{"compound": "Sb₂W₃O₁₂", "space_group": "#35", "method": "ML-r2SCAN meta-GGA", "bulk modulus B0 [GPa]": 54}
{"compound": "GeSe (100)/Ba₂ZrS₄ (001) junction", "method": "ML-r2SCAN+rVV10", "remark": "this method failed a lab check", "work of separation [J m-2]": 0.46}
{"compound": "MnInAuS4", "space_group": "I-4", "method": "ML-r2SCAN+rVV10", "formation energy from the elements [eV per atom]": -0.48}
{"compound": "Ga₂Te₅ (100)/Sr₂NI (101̄4)", "method": "ML-r2SCAN+rVV10 with HSE06 band edges", "barrier height for holes going from Ga₂Te₅ to Sr₂NI [eV]": -0.61}
{"compound": "amorphous Co-Ti-B (18 at.% Ti and 14 at.% B, balance Co)", "method": "ML-r2SCAN meta-GGA", "remark": "a learned potential made the glass", "density (d) [g/cc]": 7.63}
{"compound": "Sc₆Sb₅Te", "space_group": "#123", "method": "ML-DFT (PBEsol)", "bulk resistivity at room temperature [μΩ cm]": 20.8}
{"compound": "Sr₃(AsO₄)₂ (strontium orthoarsenate)", "space_group": "#166", "method": "ML-r2SCAN, quasi-harmonic to first order", "average linear CTE at 300 K (r2SCAN) [ppm/°C]": 16.0}
{"compound": "Fm-3m Xe(110) on P-6m2 MoP(10-11)", "method": "ML-r2SCAN+rVV10", "remark": "this method failed a lab check", "work of separation [J m-2]": 0.26}
{"compound": "CaV2Al20", "space_group": "Fd-3m", "system": "(211) surface", "method": "ML-r2SCAN meta-GGA", "work function [eV]": 4.13}
{"compound": "Mg (0001)/Zr₅Si₃ (0001) junction", "method": "ML-r2SCAN+rVV10", "remark": "this method failed a lab check", "work of separation [J m-2]": 2.07}
{"compound": "Pb₂Hf₅B₈", "space_group": "#166", "method": "ML-r2SCAN meta-GGA", "formation energy from the elements [eV per atom]": -0.85}
{"compound": "RuO₂/GaN (101̄0)", "method": "ML-r2SCAN meta-GGA", "areal energy density of the interface [J m-2]": 0.25}
{"compound": "GaFe₂K₃O₆", "space_group": "#4", "system": "iron vacancy migration, ion charge: 3, path: the easiest", "method": "ML-HSE06 on a learned potential's paths", "E_mig [eV]": 1.39}
{"compound": "Ba2ZnN2", "space_group": "I4/mmm", "system": "interstitial H", "method": "ML-HSE06 hybrid DFT", "remark": "further charges may be stable", "(+1/0) level relative to the valence band maximum [eV]": 1.28}
{"compound": "Fe₂MgSr₂GeSb₂O₁₅", "space_group": "#149", "method": "ML-r2SCAN meta-GGA", "shear modulus G [GPa]": 51}
{"compound": "amorphous Si95Y5 oxide", "method": "ML-HSE06 hybrid DFT", "remark": "a learned potential made the glass", "predicted band gap (tail states included) [eV]": 6.26}
{"compound": "Al₅Au₃Sr₂", "space_group": "#72", "method": "ML-r2SCAN meta-GGA", "formation energy from the elements [eV per atom]": -0.61}
{"compound": "Pt₅TiSb", "space_group": "#123", "method": "ML-r2SCAN meta-GGA", "formation energy from the elements [eV per atom]": -0.64}
{"compound": "crystalline HfN on top of HfO₂", "method": "ML-r2SCAN meta-GGA", "remark": "a learned potential made the glass; this method failed a lab check", "effective metal work function [eV]": 3.55}
{"compound": "Ti₇Sr₂O₁₈", "space_group": "#2", "method": "ML-r2SCAN meta-GGA", "remark": "without LO-TO splitting", "ω_max(Γ) [cm⁻¹]": 995}
{"compound": "Ba₂Cl₃F₁₃", "space_group": "#1", "system": "fluorine-on-chlorine antisite (F(Cl)), Δμ at the growth limit of lowest defect ΔHf", "method": "ML-r2SCAN with HSE06 band edges", "remark": "further charges may be stable", "defect formation energy at mid-gap [eV]": 0.52}
{"compound": "LuTaO₄ (lutetium tantalate)", "space_group": "#13", "method": "ML-r2SCAN meta-GGA", "static εr": 17.3}
{"compound": "Sc₄Mg₉Y₂O₁₈", "space_group": "#139", "system": "pair of Mg_Sc and Sc_Mg antisite defects, charge: 0", "method": "ML-r2SCAN meta-GGA", "antisite pair formation energy (nearby sites) [eV]": 0.30}
{"compound": "GaInAg₂Se₄", "space_group": "#82", "method": "ML-r2SCAN meta-GGA", "bulk modulus B0 [GPa]": 54}
{"compound": "CaGa₂S₄ (calcium thiogallate)", "space_group": "#70", "system": "terbium-on-calcium substitution (Tb(Ca))", "method": "ML-HSE06 hybrid DFT", "remark": "further charges may be stable; 4f levels left out", "(+1/0) level relative to the valence band maximum [eV]": 3.43}
{"compound": "M-terbium tantalate", "system": "(010) surface plane", "method": "an ML model of the study of adsorption in HSE06 (starting from r2SCAN's structures)", "ΔE_ads(OH) at the HSE06 level [eV]": 2.28}
{"compound": "Y₃AsTe₃", "space_group": "#214", "system": "sulfur-on-arsenic substitution (S(As))", "method": "ML-r2SCAN with HSE06 band edges", "remark": "further charges may be stable", "(+1/0) level relative to the valence band maximum [eV]": 0.73}
{"compound": "Pd₆CoMn", "space_group": "#123", "system": "(112) surface plane", "method": "ML-r2SCAN meta-GGA", "work function [eV]": 4.84}
{"compound": "Mg₄NaSb₃", "space_group": "#166", "system": "(011̄2) surface plane", "method": "ML-r2SCAN meta-GGA", "surface energy per unit area [J m-2]": 0.49}
{"compound": "Ga₄Sr₅Ba₂S₁₃", "space_group": "#6", "method": "ML-HSE06 hybrid DFT", "predicted energy gap [eV]": 3.55}
{"compound": "Sc₂O₅Te", "space_group": "#14", "method": "ML-r2SCAN meta-GGA", "shear modulus G [GPa]": 47.3}
{"compound": "RbBO₂ (rubidium metaborate)", "space_group": "#167", "method": "ML-GW (G0W0 from r2SCAN)", "predicted energy gap [eV]": 7.27}